Rough figures, taken from calculations and perturbed at random

- wurtzite GaN, Ca at the Ga position adjacent to P at the N position: approximate DFT-HSE06 (remark: Ca_Ga–P_N can rearrange into a lower defect) association energy (isolated defects minus complex) for (Ca_{Ga}–P_{N})^1- from Ca_{Ga}^1- + P_{N}^0 -0.69 eV
- low quartz (SiO2), Hf at the Si position adjacent to Hf at the Si position: approximate DFT-HSE06 association energy (isolated defects minus complex) for Fermi energy at the conduction band edge 0.3 eV
- bixbyite Sc2O3, Al at the Sc position adjacent to F at the O position: approximate DFT-HSE06 association energy (isolated defects minus complex) for Fermi level at the host's own trapped hole's level -0.41 eV
- hexagonal La2O3 (space group P-3m1), N on O's site next to a vacancy of O: approximate DFT-HSE06 (remark: a level of N_O–v_O may be missing) association energy (isolated defects minus complex) for Fermi energy at mid-gap 0.16 eV
- α-Al2O3 (space group R-3c), Zn at the Al position adjacent to a vacancy on the Al sublattice: approximate DFT-HSE06 (remark: Zn_Al–v_Al(0) can rearrange into a lower defect; Zn_Al–v_Al can rearrange into a lower defect; the host may rearrange around v_Al(+1); v_Al can rearrange into a lower defect) association energy (isolated defects minus complex) for (Zn_{Al}–V_{Al})^0 from Zn_{Al}^1- + V_{Al}^1+ 0.76 eV
- monoclinic ZrO2 (space group P21/c), Y at the Zr position adjacent to a vacancy on the O sublattice: approximate DFT-HSE06 association energy (isolated defects minus complex) for (Y_{Zr}–V_{O})^1+ from Y_{Zr}^1- + V_{O}^2+ 0.8 eV
- 4H-SiC (space group P63mc), Cl at the C position adjacent to interstitial H: approximate DFT-HSE06 association energy (isolated defects minus complex) for neutral defects 3.11 eV
- monoclinic ZnGaInO4 (space group P2/m), F at the O position adjacent to W at the In position, an ordered alloy: approximate DFT-HSE06 association energy (isolated defects minus complex) for neutral defects -0.91 eV
- cubic C (space group Fd-3m), O–vacancy pair: approximate DFT-HSE06 association energy (isolated defects minus complex) for (O_{C}–V_{C})^2+ from O_{C}^1+ + V_{C}^1+ 4.95 eV
- monoclinic ZrHfO4 (space group Pc), La at the Zr position adjacent to Sr at the Hf position, an ordered alloy: approximate DFT-HSE06 association energy (isolated defects minus complex) for (La_{Zr}–Sr_{Hf})^0 from La_{Zr}^0 + Sr_{Hf}^0 0.43 eV
- m-HfO2, Ba at the Hf position adjacent to In at the Hf position: approximate DFT-HSE06 (remark: the host may rearrange around Ba_Hf–In_Hf(-1); the host may rearrange around Ba_Hf(0)) association energy (isolated defects minus complex) for (Ba_{Hf}–In_{Hf})^1- from Ba_{Hf}^0 + In_{Hf}^1- 1.01 eV
- diamond cubic Si (space group Fd-3m), Au substitutional adjacent to a Sb substitutional: approximate DFT-HSE06 association energy (isolated defects minus complex) for (Au_{Si}–Sb_{Si})^1+ from Au_{Si}^0 + Sb_{Si}^1+ 0.55 eV
- h-BN (space group P63/mmc), Al on B's site next to Mg on B's site: approximate DFT-HSE06 (remark: Al_B–Mg_B(-1) is lower with its parts further apart) association energy (isolated defects minus complex) for (Al_{B}–Mg_{B})^1- from Al_{B}^0 + Mg_{B}^1- 0.41 eV
- wurtzite AlN (space group P63mc), Zn on Al's site next to Zn on Al's site: approximate DFT-HSE06 association energy (isolated defects minus complex) for (Zn_{Al}–Zn_{Al})^0 from Zn_{Al}^0 + Zn_{Al}^0 -0.3 eV
- β-Si3N4, C at the N position adjacent to a vacancy on the N sublattice: approximate DFT-HSE06 association energy (isolated defects minus complex) for neutral defects 2.49 eV
- bixbyite In2O3 (space group Ia-3), C at the O position adjacent to Mg at the In position: approximate DFT-HSE06 (remark: C_O–Mg_In(+3) has rearranged away from the named sites; the host may rearrange around C_O(+4)) association energy (isolated defects minus complex) for (C_{O}–Mg_{In})^3+ from C_{O}^4+ + Mg_{In}^1- 2.28 eV
- beta-Ga2O3, In at the Ga position adjacent to N at the O position: approximate DFT-HSE06 (remark: In_Ga–N_O(+5) can rearrange into a lower defect; the host may rearrange around In_Ga–N_O(+5); In_Ga–N_O(+5) may not be converged) association energy (isolated defects minus complex) for (In_{Ga}–N_{O})^5+ from In_{Ga}^0 + N_{O}^4+ + h⁺ -1.64 eV